crystal & space group & case & method & occupied surface-state energy relative to the VBM [eV] \\
\hline
orthorhombic AlTlSr$_2$S$_5$ (100) surface & No. 36 & - & ML-r2SCAN & 0.328 \\
orthorhombic Ti$_2$CdO$_5$ (100) surface & No. 63 & - & ML-r2SCAN & 0.287 \\
rhombohedral ScMg$_2$SbO$_6$ (11$\bar{2}$0) surface & No. 148 & - & ML-r2SCAN & 0.78 \\
rhombohedral ScAlGa$_2$O$_6$ (10$\bar{1}$4) surface & No. 148 & - & ML-r2SCAN & 0.475 \\
monoclinic TaCaF$_7$ (11$\bar{1}$) surface & No. 11 & - & ML-r2SCAN & 0.394 \\
cubic ZrMgGeO$_5$ (221) surface & No. 221 & - & ML-r2SCAN & 0.502 \\
ZrInO3Cl & Pnma & (101) surface & ML-r2SCAN+rVV10 & 0.58 \\
tetragonal Cd$_3$MnMgF$_{10}$ (110) surface & No. 136 & - & ML-r2SCAN & 0.399 \\
Sr2NBr & R-3m & (01-15) surface & ML-r2SCAN & 0.158 \\
monoclinic PbFe$_2$As$_2$O$_{10}$H$_2$ (310) surface & No. 12 & - & ML-r2SCAN+U & 0.172 \\
orthorhombic Zn$_2$SbPN$_4$ (110) surface & No. 31 & - & ML-r2SCAN & 0.125 \\
orthorhombic Al$_4$SrS$_7$ (010) surface & No. 31 & - & ML-r2SCAN & 0.66 \\